# Surrogate-model predictions (not simulated directly)

When monoclinic germanium tetrachloride [P2<sub>1</sub>/c, no. 14] is calculated with ML-r²SCAN+rVV10, the conduction-band effective mass is 0.99 m_0.